To the reader: each result here is what a machine-learned model estimates the named functional would give, not a calculation or measurement. Some random noise has been added.

ML-r2SCAN+rVV10 work of adhesion (energy per area to part the interface into relaxed surfaces, leaving the impurity where the energy is lower) for Ag(111) bonded to orthorhombic perovskite-type LaGaO3(010) with P at 0.38 monolayer coverage in between (remark: this method failed a lab check: a work of adhesion's change between two substrates): about 1.3 J/m².
For a system consisting of the Cu(111)-on-Ta-ended Ta2N(0001) (ε-Fe2N structure) interface carrying 1/3 ML of Mn (remark: not checked against measurements), the ML-r2SCAN relaxed work of separation is about 3.0 J/m2.
Property: interstitial trapping energy (energy before capture minus energy after, neutral charge states throughout); system: the defect in silicon made by adding one Sc atom in an interstitial position to a vacancy whose nearest neighbours include one S; ML-HSE06 value: 3.2 eV.
The table lists the ML-r2SCAN interface segregation energy (lowest-energy interface site minus semiconductor bulk site) for a substitutional Bi atom at the interface between alpha-FeSi2 and SiGe(001) (remark: an idealized interface) as -0.66 eV.
For a layer of CuAu(101) on a substrate of Hf-ended aluminium diboride-type HfB2(0001) with 1.2e15 S atoms per square centimetre sandwiched between them (remark: this method has passed no lab check, and failed one on pairs that react), we find the ML-r2SCAN+rVV10 relaxed separation work (lower of the values for leaving the impurity on the film or on the substrate) to be 0.91 J/m2.
Based on ML-HSE06, the binding energy (neutral pair relative to its separate neutral parts, positive if bound) for a single Cu atom replacing Si adjacent to the Nb_i defect in Si (Fd-3m) is estimated at 2.4 eV.
Modelling a single Nb interstitial with P occupying one O site as its nearest neighbour in α-quartz SiO2 with ML-HSE06, one finds that the neutral complex binding energy is about 5.4 eV.
Using ML-r2SCAN, we find that the segregation energy (best interface site versus semiconductor bulk, negative values favour pile-up) for the TiIr3 (relaxed from COD 1523588)/Si(001) interface with C at an interstitial site (remark: an idealized interface) is -3.37 eV.
When interstitial vanadium and P on the Zn sublattice in adjacent positions in the ZnTe (F-43m) lattice is treated with ML-HSE06, the complex binding energy (sum of the two neutral formation energies minus that of the neutral pair) is 2.6 eV.
With exchange and correlation described by ML-r2SCAN, the film-substrate work of separation (including relaxation, with the impurity remaining on the surface where it is more stable) for an overlayer of Au(111) on NiSi2(110) (fluorite structure) with F at 0.18 monolayer coverage at the buried interface (remark: not checked against measurements) is about 0.8 J/m².
When the dopant-decorated vacancy AsC3V in Si (Fd-3m) is treated with ML-HSE06, the total complex binding energy (summed formation energies of the neutral constituents minus that of the neutral cluster) is 3.0 eV.
Based on ML-r2SCAN, the segregation energy (minimum dopant energy over interface sites minus its energy within the semiconductor) for the Pt2Sn3/Si(001) interface with one Zr atom in an interstitial position (remark: an idealized interface) is estimated at -2.95 eV.
Checked the ML-r2SCAN interfacial segregation energy for an interface between Li and Si(111) containing an interstitial Pd atom (remark: an idealized interface) and got -1.9 eV.
For an interface between In and Ge(110) containing the N_Ge substitutional defect (remark: an idealized interface), the minimum segregation energy (interface minus semiconductor interior, at the most favourable site) at the ML-r2SCAN level of theory is -1.40 eV.
